| Compound | Space group | Case | Method | Remark | Result |
|---|---|---|---|---|---|
| tetragonal Au4Mo | I4/m | (110) slab | ML-r2SCAN | - | tensile surface stress averaged over directions 1.91 N/m |
| tetragonal Sn3AlNi4La2 | P-4m2 | - | ML-r2SCAN | - | interband ε2 (3 eV) 9.3 |
| trigonal RhRuHf7N2 | P-31m | - | ML-r2SCAN | - | interband ε2 (2 eV) 17.6 |
| cubic IrGdHg2O6 | Fm-3m | - | ML-r2SCAN | - | spin polarisation of current 34 % |
| tetragonal Ir2Ba | I422 | - | ML-r2SCAN | - | lead of parallel spins over the best other order 0 meV per magnetic atom |
| orthorhombic NbSnBaN3 | P212121 | - | ML-r2SCAN | - | reflectance below the gap 0.198 |
| rhombohedral V7TaLi8O24 | R3 | - | ML-r2SCAN | - | largest longitudinal d 29.0 pC/N |
| HfNbFe14 | Cmmm | - | ML-r2SCAN | - | interband ε2 (1.5 eV) 28.1 |
| monoclinic Ir4Sc3MgSr6 | C2/m | - | ML-r2SCAN | - | interband ε2 (1.25 eV) 20.7 |
| ScNiBi(110) (F-43m) deposited on Ba2Bi2O5(10-1) (P21/c) | - | - | ML-r2SCAN+rVV10 | - | shortest distance across 1.87 Å |
| orthorhombic Cd2Cu9Ca | Cmmm | - | ML-r2SCAN | - | interband ε2 (3 eV) 7.60 |
| orthorhombic Rh5Ti6 | Immm | - | ML-r2SCAN | - | reflectance (dip in reflectance) 45.9 % |
| Cr3O3(VO4) | R3m | - | ML-r2SCAN+U shifted to the HSE06 gap | - | birefringence at long wavelengths 0.048 |
| monoclinic MnZn4S5 | Cm | - | ML-r2SCAN and PBEsol+U | - | largest harvesting figure 0.42 GPa |
| film of tantalum carbide on Ga2AsP(001) | - | - | ML-r2SCAN with HSE06 band edges | this method failed a lab check | hole barrier 0.91 eV |
| rhombohedral Sn3Ba2S8 | R-3m | - | ML-r2SCAN+rVV10 shifted to the HSE06 gap | - | refractive index at 589 nm 2.58 |